The numbers that follow are not calculations or measurements: all are machine-learned estimates of what the specified method would give. Some random noise has been added.

Here the work of separation (relaxed separated slabs minus the joined interface, per unit area, with the impurity on its preferred side) for an interface holding Cl impurities at 1.0e15 cm⁻² between Sb(0001) and Re-ended ReB2(0001) (rhenium diboride structure) (remark: this method has passed no lab check, and failed one on pairs that react) is given by estimated r2SCAN+rVV10 as about 0.33 J/m².
Estimated r2SCAN+rVV10 puts the relaxed separation work for Rh(111) on Al2O3(0001) (corundum structure) with B at a dose of 6.4e14 cm^-2 between them (remark: this method failed a lab check: a work of adhesion's change between two substrates) at about 3.09 J/m2.
Estimated r2SCAN work of separation (relaxed separated slabs minus the joined interface, per unit area, with the impurity on its preferred side) for the Au(111)-on-MoN-ended MoN(11-20) (δ-MoN structure) interface carrying Ti impurities at 3.6e14 cm⁻² (remark: not checked against measurements): 2.14 J/m².
The estimated HSE06 functional places the pairwise binding energy for one Si atom in place of a host W atom and Ru at an interstitial site on neighbouring sites in bulk 2H-WS2 (remark: all defects neutral) at 2.2 eV.
Within estimated HSE06, the association energy (energy released on pairing, with all species neutral) for the Li-on-Si substitution and a single vanadium atom replacing Ge in adjacent positions in the SiGe, ordered as zinc blende (the real alloy is random) lattice comes to about 2.6 eV.
We report the estimated r2SCAN+rVV10 relaxed separation energy per unit area for Cd(0001) on FeSi-type CoSi(110) with Cl at a coverage of 0.82 ML trapped beneath the film (remark: this method has passed no lab check, and failed one on pairs that react) as 0.9 J/m2.
The attachment energy (one extra neutral interstitial joining a neutral cluster, positive if bound) for a dopant-vacancy complex of composition As3V in Ge after capturing an extra Ru atom between lattice sites, according to estimated HSE06, is 2.45 eV.
For an interface holding B impurities at 8.0e14 cm⁻² between Sn(100) and niobium monoxide-type NbO(110) (remark: not checked against measurements), the relaxed adhesion energy (work per area to split the interface, minimized over which surface keeps the impurity) at the estimated r2SCAN level of theory is 1.17 J/m2.
The impurity-modified work of separation for Pt(001) in contact with HfSiO4(100) (zircon structure) across an interface containing 6.8e14 atoms/cm² of Ti (remark: this method failed a lab check: a work of adhesion's change between two substrates), according to estimated r2SCAN+rVV10, is about 1.85 J/m2.
For a system consisting of Cu(111)/MnP-type NiGe(011) with Cl at a coverage of 0.45 ML between film and substrate (remark: not checked against measurements), the estimated r2SCAN impurity-modified work of separation is 0.2 J/m2.
